cubic Zn6Rb [Pm-3m, No. 221] by ML-r²SCAN -> formation energy -0.01 eV per atom